ML estimates for known or invented materials (not first-principles results):

At the ML-r2SCAN+rVV10 level, the (011) face of CsPbAt<sub>3</sub> (space group Imm2) shows a surface energy of 0.20 J/m2.
At the ML-RPBE level, the (100) face of manganese nickel silicide Mn<sub>3</sub>Ni<sub>12</sub>Si (space group P4/mmm) shows an adsorption energy of H by RPBE of -0.55 eV.
According to ML-r2SCAN meta-GGA, CaAl<sub>2</sub>Se<sub>2</sub>S<sub>2</sub> (space group Cccm) has a bulk modulus of 39.3 GPa.
At the ML-r2SCAN meta-GGA level, amorphous Fe88B8Co4 (remark: a learned potential made the glass) shows a formation energy of 0.09 eV/atom.
According to ML-r2SCAN meta-GGA, the (11-23) face of LiYScAgTe<sub>4</sub> (space group R-3m) has an ionization energy of 5.03 eV.
At the ML-r2SCAN+rVV10 with HSE06 band edges level, the Ti<sub>5</sub>Si<sub>4</sub>(001)/Cu<sub>2</sub>O(110) contact (remark: this method failed a lab check) shows an electron barrier of 0.72 eV.
According to ML-r2SCAN+rVV10 with HSE06 band edges, a rubidium-on-iodine antisite (RbI) in ordered RbI<sub>0.75</sub>Br<sub>0.25</sub> (space group Cmmm) (in the growth that favours it most) (remark: further charges may be stable) has a formation energy with Fermi level in mid gap of 0.70 eV.
According to ML-r2SCAN meta-GGA, Ti<sub>16</sub>Sb<sub>8</sub>P<sub>4</sub>C<sub>3</sub>N (space group Cmcm) has a plasma frequency of 2.03 eV.